Estimates for ideal, clean interfaces

* AlInP<sub>2</sub>(112) [zincblende (110)] on a lanthanum scandate (100) substrate: ML-estimated r2SCAN+rVV10 W<sub>sep</sub> 1.64 J m⁻²
* F-43m GaSb(111)A on P6322 BaAl2O4(0001): ML-estimated r2SCAN+rVV10 W<sub>sep</sub> 0.91 J m⁻²
* thorium dioxide (110) on an ilmenite-type calcium stannate (01-12) substrate: ML-estimated r2SCAN+rVV10 W<sub>sep</sub> 1.36 J m⁻²
* Ta<sub>3</sub>S<sub>2</sub>(010) on a boron phosphide (110) substrate: ML-estimated r2SCAN+rVV10 (remark: this method failed a lab check: work of separation) W<sub>sep</sub> 1.15 J m⁻²
* Cmcm ScGe2(021) on P-3m1 MgI2(01-11): ML-estimated r2SCAN+rVV10 (remark: this method failed a lab check: work of separation) W<sub>sep</sub> 0.47 J m⁻²
* Pm-3m Ba3SnO(110) on Pm-3m MgPd(110): ML-estimated r2SCAN+rVV10 W<sub>sep</sub> 1.01 J m⁻²
* LaNi<sub>2</sub>(100) on a Pt<sub>3</sub>Ge<sub>2</sub>(101) substrate: ML-estimated r2SCAN+rVV10 W<sub>sep</sub> 3.06 J m⁻²
* zinc selenide (111)B on a strontium fluoride (111) substrate: ML-estimated r2SCAN+rVV10 W<sub>sep</sub> 0.57 J m⁻²
* MgSe<sub>2</sub>(110) on an indium tantalate (110) substrate: ML-estimated r2SCAN+rVV10 W<sub>sep</sub> 1.08 J m⁻²
* Pnma NdRhO3(011) on Fdd2 PdF4(100): ML-estimated r2SCAN+rVV10 W<sub>sep</sub> 3.42 J m⁻²
* Cr<sub>5</sub>B<sub>3</sub>(001) on a mercuric fluoride (110) substrate: ML-estimated r2SCAN+rVV10 (remark: this method failed a lab check: work of separation) W<sub>sep</sub> 4.37 J m⁻²
* Ag<sub>2</sub>SiS<sub>3</sub>(001) on an YNiBi(100) substrate: ML-estimated r2SCAN+rVV10 W<sub>sep</sub> 1.64 J m⁻²